a-S-Si-As-Sb (23 at.% Si, 17 at.% As and 10 at.% Sb, balance S) by an ML model of a learned potential -> mass density 2.56 g cm⁻³
SrNi4O5 (P213), (210) surface, from the bulk band edges by ML-r2SCAN+U -> E_vac − E_VBM 4.55 eV
C15H13BrO5 (P-1) by ML-r2SCAN+rVV10 -> conduction-band effective mass 7.6 m0
CrNb3O24P6 (R3, rhombohedral) by ML-r2SCAN+U and HSE06 -> total (electronic + ionic) dielectric constant 9.9
Ce3Cl12H6Mg2Sr (Immm, orthorhombic) by ML-r2SCAN+rVV10 -> predicted energy gap 0.70 eV
Be in hcp Co at 800 K by ML-r2SCAN meta-GGA -> free energy of solute segregation to grain boundaries -0.28 eV
Cs15Li2Ag3S10 (R-3c) by ML-r2SCAN+rVV10 -> enthalpy of formation -1.16 eV/atom
Al9O18RbTi2 (P-3m1, trigonal), (10-10)-oriented surface, from the bulk band edges by ML-HSE06 hybrid DFT -> E_vac − E_VBM 7.96 eV
sodium hexafluorotantalate (NaTaF6) (P4_2/mcm, tetragonal), (102)-oriented surface, from the bulk band edges by ML-r2SCAN meta-GGA -> E_vac − E_VBM 10.54 eV
SrMo2 (P63/mmc) by ML-r2SCAN meta-GGA -> bulk modulus 84 GPa
a-S-Sb-Ti (31 at.% Sb and 14 at.% Ti, balance S) by ML-r2SCAN+rVV10 (remark: a learned potential made the glass) -> mass density 3.95 g cm⁻³
amorphous SiO2/HfO2 interface modified by an oxide layer of 50 at.% Ac and 50 at.% Li on a cation basis by ML-r2SCAN meta-GGA (remark: a learned potential made the glass; this method failed a lab check; the HfO2 is largely crystalline) -> change in threshold voltage -0.764 V
a-SiAlON (27.3 at.% Si, 12.9 at.% Al, 31.7 at.% O and 28.1 at.% N) by ML-r2SCAN+rVV10 (remark: a learned potential made the glass) -> mass density 2.87 g cm⁻³
amorphous Ca0.6Hf0.4O1.4 on 4H-SiC by ML-r2SCAN with hybrid band edges (remark: a learned potential made the glass; this method failed a lab check) -> CBO (Ca0.6Hf0.4O1.4 relative to 4H-SiC) 0.06 eV
LaP3Si (P2_1/c, monoclinic), H in an interstitial position, at the chemical potential limit most favorable to the defect by ML-r2SCAN with HSE06 band edges (remark: further charges may be stable) -> formation energy for E_F in the middle of the band gap 1.07 eV
C4H12Cl3CuP2 (C2/c) by ML-r2SCAN+rVV10 -> predicted energy gap 2.95 eV
ScTi5N4 (Fddd), (131) surface by ML-DFT (PBEsol) -> γ_surf 1.83 J m⁻²
Rh13U6Zn4 (Im-3m, cubic), Rh_Zn–Zn_Rh double antisite, charge: 0 by ML-r2SCAN meta-GGA -> energy cost of swapping two nearby atoms 0.86 eV
Hf2Mo3N4 (P-3m1, trigonal), (10-13)-oriented surface by ML-r2SCAN meta-GGA -> WF 3.49 eV
CrNaO6SeTe (P-3, trigonal) by ML-r2SCAN meta-GGA -> high-frequency dielectric constant ε_∞ 3.71
Nb2Pd3S8 (Pbam, orthorhombic) by ML-r2SCAN+rVV10 -> predicted energy gap 0.74 eV
BeLiN (P2_1/c, monoclinic), substitutional Pt impurity at the Li site by ML-r2SCAN with HSE06 band edges (remark: further charges may be stable) -> E(1+/0) - E_VBM 1.75 eV
Co16Ge7Hf6 (P3, trigonal) by ML-r2SCAN meta-GGA -> enthalpy of formation -0.36 eV/atom
amorphous B59C23N18 at 2.160 g/cm³ by ML-r2SCAN+rVV10 (remark: a learned potential made the glass) -> modulus of elasticity in tension 231 GPa